Task: estimate the ML-r2SCAN meta-GGA result for LiAcOTe (P4/nmm).
Answer: electron effective mass 0.54 m_e

Q: What does ML-r2SCAN meta-GGA give for Sr2Mg3MnGaSbS9 (#5)?
A: The electron effective mass is 1.32 m_e.